Eu on BeTe(001) by ML-r2SCAN → interface energy -3.10 J/m^2
Zr2Ni on Ge(110) by ML-r2SCAN → interface energy -0.59 J/m^2
ScCu on O-terminated diamond(001) by ML-r2SCAN → interface energy -6.69 J/m^2
Hf5Si3 on Si(111), with Er segregation by ML-r2SCAN → interface energy 0.50 J/m^2
ZrOs2 on CdSe(0001) by ML-r2SCAN → interface energy 0.27 J/m^2
WB2 on AlGaAs2(001) by ML-r2SCAN → interface energy 1.85 J/m^2
Ta5Sb4 on Ga2AsSb(001) by ML-r2SCAN → interface energy 0.91 J/m^2
WSi2 on Ga2AsP(001) by ML-r2SCAN → interface energy 1.98 J/m^2
ScIr on 4H-SiC(000-1) by ML-r2SCAN → interface energy 1.73 J/m^2
RuSb on AlN(0001) by ML-r2SCAN → interface energy 2.25 J/m^2
Ti3Au on Si(110), with Te segregation by ML-r2SCAN → interface energy 0.21 J/m^2
Co2Si on β-Ga2O3(001) by ML-r2SCAN → interface energy 1.95 J/m^2